Estimated by a model fitted to DFT

At the surrogate r²SCAN+rVV10 level, orthorhombic Ti3B4 (001) covered by orthorhombic Cu3Ge (001) shows an interface separation energy of 3.2 J/m².
At the surrogate r²SCAN+rVV10 level, trigonal CaCd2P2 (10-11) covered by fcc Au (100) (remark: this method failed a lab check: work of separation) shows an interface separation energy of 1.4 J/m².
At the surrogate r²SCAN+rVV10 level, hexagonal Ho (0001) covered by tetragonal Mo5Ge3 (101) shows an interface separation energy of 3.5 J/m².
At the surrogate r²SCAN+rVV10 level, hexagonal CaAgAs (10-10) covered by orthorhombic IrGe (101) (remark: this method failed a lab check: work of separation) shows an interface separation energy of 2.1 J/m².
According to surrogate r²SCAN+rVV10, hexagonal Tm (0001) covered by tetragonal Cr5B3 (101) has an interface separation energy of 4.3 J/m².
At the surrogate r²SCAN+rVV10 level, cubic CuI (100) covered by cubic AgBr (100) shows an interface separation energy of 0.6 J/m².
At the surrogate r²SCAN+rVV10 level, Tl (0001) on top of Sc2O3 (110) (remark: this method failed a lab check: a work of adhesion's change between two substrates) shows a work of interfacial separation per unit area of 0.6 J/m².
At the surrogate r²SCAN+rVV10 level, orthorhombic BaPdS2 (010) covered by trigonal Ni2In3 (01-11) (remark: this method failed a lab check: work of separation) shows an interface separation energy of 0.9 J/m².
According to surrogate r²SCAN+rVV10, orthorhombic Te2SO7 (010) covered by tetragonal MoSi2 (101) (remark: this method failed a lab check: work of separation) has an interface separation energy of 0.9 J/m².
According to surrogate r²SCAN+rVV10, rock-salt PaAs (100) covered by A15 Cr3Si (100) has an interface separation energy of 3.1 J/m².
According to surrogate r²SCAN+rVV10, rhombohedral RbTbSe2 (0001) covered by B2 TiRe (100) (remark: this method failed a lab check: work of separation) has an interface separation energy of 0.6 J/m².
According to surrogate r²SCAN+rVV10, bcc Li (110) covered by hexagonal Tm (0001) has an interface separation energy of 1.6 J/m².
At the surrogate r²SCAN+rVV10 level, Fm-3m Pd(100) on P42/mnm RuO2(101) shows an interface separation energy of 2.3 J/m².
At the surrogate r²SCAN+rVV10 level, rutile IrO2 (110) covered by monoclinic Co2Al9 (001) shows an interface separation energy of 4 J/m².
At the surrogate r²SCAN+rVV10 level, Ga(010) on B-ended TiB2(0001) (aluminium diboride structure) (remark: this method has passed no lab check, and failed one on pairs that react) shows a work of interfacial separation per unit area of 3 J/m².
At the surrogate r²SCAN+rVV10 level, cubic InP (100) covered by C40 TaGe2 (0001) (remark: this method failed a lab check: work of separation) shows an interface separation energy of 2 J/m².
According to surrogate r²SCAN+rVV10, Pt3Sn (111) on top of C49-type TiSi2 (010) (remark: this method has passed no lab check, and failed one on pairs that react) has a work of interfacial separation per unit area of 3.4 J/m².
According to surrogate r²SCAN+rVV10, hexagonal WC (10-10) covered by WC-type MoP (0001) has an interface separation energy of 5.9 J/m².
According to surrogate r²SCAN+rVV10, I4/mmm MoSi2(101) on R-3m Sr2NBr(0001) (remark: this method failed a lab check: work of separation) has an interface separation energy of 0.3 J/m².
At the surrogate r²SCAN+rVV10 level, Pm-3m SrTiO3(110) on P21/m HfSe3(101) shows an interface separation energy of 0.4 J/m².
At the surrogate r²SCAN+rVV10 level, cubic V3Si (111) covered by cubic SrTl (111) shows an interface separation energy of 2.1 J/m².
According to surrogate r²SCAN+rVV10, monoclinic TiO (201) covered by hexagonal Re (0001) has an interface separation energy of 3.2 J/m².
At the surrogate r²SCAN+rVV10 level, Fm-3m Ir(111) on R-3m PtCoO2(11-20) shows an interface separation energy of 2.9 J/m².
According to surrogate r²SCAN+rVV10, Pnma GdAlO3(110) on P21/c La2Si2O7(001) has an interface separation energy of 2.1 J/m².
According to surrogate r²SCAN+rVV10, orthorhombic SrSnO3 (010) covered by tetragonal PbTiO3 (100) has an interface separation energy of 3 J/m².
At the surrogate r²SCAN+rVV10 level, Pm-3m NbIr3(100) on Pm-3m PbTiO3(100) (remark: this method failed a lab check: work of separation) shows an interface separation energy of 3.4 J/m².
At the surrogate r²SCAN+rVV10 level, cubic Ge (100) covered by cubic RbCaF3 (100) shows an interface separation energy of 0.4 J/m².
At the surrogate r²SCAN+rVV10 level, P4/nmm SnO(001) on Fm-3m LaP(100) shows an interface separation energy of 0.5 J/m².
According to surrogate r²SCAN+rVV10, orthorhombic perovskite NaMgF3 (101) covered by fcc Co (100) (remark: this method failed a lab check: work of separation) has an interface separation energy of 0.5 J/m².
At the surrogate r²SCAN+rVV10 level, Pm-3m BaNbO3(111) on Im-3m W(111) shows an interface separation energy of 2.9 J/m².
According to surrogate r²SCAN+rVV10, Pnma NiGe(011) on P21/c HfO2(10-1) (remark: this method failed a lab check: work of separation) has an interface separation energy of 1.2 J/m².
At the surrogate r²SCAN+rVV10 level, antiperovskite Na3OCl (100) covered by WC-type MoP (10-10) (remark: this method failed a lab check: work of separation) shows an interface separation energy of 1.9 J/m².